Crystal  Space group  Theory  Birefringence
Ti4Ba3O9  C2  ML-r²SCAN+U and HSE06  0.199
Sn4TiGeF16  C2/m  ML-r²SCAN and r²SCAN+rVV10  0.058
Ta4TiTe3As9P3O48  P2/c  ML-HSE06  0.089
CaSO3 (calcium sulfite)  P2_1/c  ML-r2SCAN  0.082
C15H9NO6  P-1  ML-HSE06  0.424
Nb7YO19  P321  ML-r2SCAN  0.069
InAgTi  F-43m  ML-HSE06  0.022
perovskite sodium zinc fluoride  -  ML-HSE06  0.004
AuBi3HgS6  C2/c  ML-r²SCAN, of the electrons alone, at long wavelengths  0.303
CuC2Se2O6F6  P-1  ML-HSE06  0.129
Sr3MgTa2O9 (strontium magnesium tantalate)  P-3m1  ML-r2SCAN  0.019
AlYTe3  Cc  ML-HSE06  0.183
CaGa2O7B2  R-3c  ML-r2SCAN  0.079
Cr4AlAgS8  F-43m  ML-r²SCAN and HSE06  0.002
CuMn2AsO4  P-1  ML-r2SCAN  0.183
GaSi3Ag3O12  Pmma  ML-r²SCAN and PBEsol+U  0.556
BiIrSbO6  P312  ML-HSE06  0.256
CoGeO3 (cobalt metagermanate)  Pbca  ML-r²SCAN+U and HSE06  0.029
WPa2Mg4O12  R-3  ML-r²SCAN, of the electrons alone, at long wavelengths  0.027
Gd5La3O12  I2_12_12_1  ML-HSE06  0.000
BAsO3  P2_1/c  ML-HSE06  0.125
GeSeO4  P-1  ML-r²SCAN and r²SCAN+rVV10  0.190
In2Ba3As4  Pnma  ML-HSEsol, of the electrons alone, at long wavelengths  0.137
MgLu2O4  P63mc  ML-r2SCAN  0.032